Approximate values: calculated results with some random noise added.

According to approximate DFT-HSE06, the binding energy (energy released on pairing) for neutral pair from neutral constituents for B on Si's site next to Zr on Si's site in α-quartz SiO2 (P3221) equals about 0.61 eV.
Question: For Al on C's site next to S on C's site in C (Fd-3m), what is the binding energy (energy released on pairing) for neutral pair from neutral constituents in approximate DFT-HSE06? Answer: about 3.6 eV.
Turning to interstitial palladium diffusion in ordered In0.5Ga0.5As (P-4m2, #115, ordered zinc-blende, net charge 0), the approximate DFT-r2SCAN barrier to migration along the (0 0 1) plane amounts to 0.20 eV.
[approximate r²SCAN+rVV10 with HSE06 band edges] The valence band step from BiSe2 to GeTe for GeTe(100) (Fm-3m) on BiSe2(100) (C2/m) is 0.84 eV.
Based on approximate DFT-r2SCAN, the bulk-to-interface segregation energy ΔE_seg (Si0.25Ge0.75 bulk reference) for lead replacing germanium or silicon at the interface between the Ge layer and the Si0.25Ge0.75(001) substrate (1.59×10¹⁴ per cm²) (remark: the alloy is an ordered stand-in) is estimated at -0.08 eV.
Our approximate DFT-r2SCAN estimate of the maximum saddle-point energy of jumps in which the solute moves for migration of the N_{O}–V_{O} pair in tin monoxide (P4/nmm, #129, tetragonal, singly negative) (remark: In r2SCAN, at the highest saddle, a mostly filled level lies 0.15 eV above the host's conduction edge, so with that method's gap the defect may not hold this charge there) is about 1.89 eV.
With exchange and correlation described by approximate DFT-HSE06, the binding energy (energy released on pairing) for EF at the CBM for the silicon–beryllium complex (Si_{Ga}–Be_{Ga}) in wurtzite gallium nitride is about 0.75 eV.
If approximate DFT-r2SCAN is used for the magnesium–magnesium complex (Mg_{In}–Mg_{In}) in zinc-blende indium phosphide, the resulting binding energy (energy released on pairing) for (Mg_{In}-Mg_{In})′′ formed from Mg_{In}′ + Mg_{In}′ is -0.13 eV.
What does approximate r²SCAN+rVV10 give for the W_sep of Co2FeAl(100) (Fm-3m) on VN(100) (Fm-3m)? about 5.2 J m⁻².
For reference, the approximate DFT-HSE06 bulk-to-interface segregation energy ΔE_seg (Si0.5Ge0.5 bulk reference) for the hydrogen interstitial defect at the interface formed by Si0.5Ge0.5 on the (001) face of silicon (1.69×10¹⁴ per cm²) (remark: the alloy is an ordered stand-in) is about -0.11 eV.
When BAs(001) covered by Zn (remark: this method failed a lab check: a barrier's change between two contacts on one III–V crystal; this method failed a lab check: a barrier's change between two nitrides or other such compounds on Si or Ge) is treated with approximate r²SCAN with HSE06 band edges, the n-type barrier height is 1.41 eV.
Approximate dielectric-dependent hybrid + spin-orbit coupling predicts the valence band step from LaGaO3 to CaTiO3 for CaTiO3/LaGaO3 on LaAlO3(001) to be -0.03 eV.
The approximate r²SCAN+rVV10 result for the W_sep of WN(0001) (P-6m2) on SrCu2O2(100) (I4_1/amd) (remark: this method failed a lab check: work of separation) is 2.6 J m⁻².
Next is Ag3Sn(100) (Pmmn) on a SiC(111)B (F-43m) substrate (remark: this method failed a lab check: a barrier's change between two metals on one substrate), where approximate r²SCAN+rVV10 with HSE06 band edges puts the n-type barrier height at -0.06 eV.
